Estimated by a model fitted to DFT

crystal, method, remark, work of separation [J/m²]
Cu(100)/RbAu(100) stack, ML-estimated r2SCAN+rVV10, this method failed a lab check: work of separation, 1.47
Zr(10-10)/Ba2ZnSb2(010) stack, ML-estimated r2SCAN+rVV10, this method failed a lab check: work of separation, 1.51
ZnIn2Te4(100)/BaS(100) stack, ML-estimated r2SCAN+rVV10, -, 0.34
Nb3Se4(10-10)/Hf3Ge2(110) stack, ML-estimated r2SCAN+rVV10, -, 1.91
Au(001)/litharge-structured PbO(001) interface, ML-estimated r2SCAN+rVV10, this method failed a lab check: a work of adhesion's change between two substrates, 0.93
MoN(11-20)/BaMoO3(110) stack, ML-estimated r2SCAN+rVV10, -, 1.81
P63/mmc Tl(0001) on Fm-3m NbN(100), ML-estimated r2SCAN+rVV10, -, 1.09
NdMg2(100)/BaS(100) stack, ML-estimated r2SCAN+rVV10, this method failed a lab check: work of separation, 0.88